Estimates, from a fitted model

# ML-estimated elastic constant c13 [GPa]; ML-estimated thermal conductivity [W/(m K)]; ML-estimated bulk modulus [GPa]; ML-estimated Debye temperature [K]; ML-estimated volume per atom [Å³]
K7S4 [No. 156], 12.4, 2.79, 23.5, 250, 31.8
Zn3PtAu9, 131, 41.6, 156, 180, 16.03
Zn0.99Al0.01O2H2, 25.0, 6.5, 38.6, 350, 10.62
Cu0.2Zn0.8H2O2, 39.1, 2.89, 55, 410, 8.93